Properties predicted by machine learning for known or invented materials (not simulated directly)

- Tl$_2$MoO$_4$ in C2: ML-r2SCAN electronic permittivity 4.25
- YNb on amorphous SiO2: ML-r2SCAN (remark: a learned potential made the glass; this method failed a lab check) effective work function 3.17 eV
- Ra3Cd2O5 in Immm: ML-r2SCAN+rVV10 shear modulus 34.8 GPa
- AgMg(110) on LiYF4(112) (scheelite structure): ML-r2SCAN+rVV10 (remark: this method failed a lab check) work of separation 0.56 J/m²
- amorphous Se$_{52}$Te$_{31}$As$_9$Si$_8$: ML-r2SCAN+D3 (remark: a learned potential made the glass) formation energy -0.04 eV/atom
- LiTaMnH$_6$ in F-43m: ML-r2SCAN formation energy -0.13 eV per atom
- cubic ZnS(110)/trigonal CaCd$_2$P$_2$(0001) stack: ML-r2SCAN+rVV10 with HSE06 band edges valence offset (film less substrate) -1.29 eV
- interface of InGaP (In fraction 0.6875) with In$_{0.25}$Al$_{0.75}$As$_{0.1875}$P$_{0.8125}$ on a (110) Ge substrate: ML-HSE06+SOC (remark: this method failed a lab check) electron barrier from the first layer into the second 0.05 eV
- GaAlTe$_3$(33-1) surface in Cc: an ML model of the study of adsorption in HSE06 (starting from r2SCAN's structures) adsorption energy of S by HSE06 0.05 eV
- Ca7Cu17O24 in Pm: ML-r2SCAN electron effective mass 2.71 electron masses
- CaAgBi(101) surface in Pnma: ML-r2SCAN+rVV10 work function 3.20 eV
- ErAs in contact with GaSb(110): ML-r2SCAN interface energy 0.68 J/m²
- Ti$_5$Ta$_5$P$_6$ in Amm2: ML-r2SCAN bulk modulus 200 GPa
- interface of SrHfO$_3$ with BiSc$_{0.5}$Lu$_{0.5}$O$_3$ on a (001) SrSnO$_3$ substrate: an ML model of a dielectric-dependent hybrid+SOC (remark: this method failed a lab check) electron barrier from the first layer into the second -1.53 eV
- interface of β-(Al$_{0.75}$Ga$_{0.25}$)$_2$O$_3$ with β-Ga$_2$O$_3$ on a (−201) β-Al$_{1.25}$Ga$_{0.75}$O$_3$ substrate: an ML model of a dielectric-dependent hybrid+SOC (remark: this method failed a lab check) electron barrier from the first layer into the second -1.32 eV
- Ra$_3$V$_4$O$_{13}$ in C2/c: ML-r2SCAN bulk modulus 42.1 GPa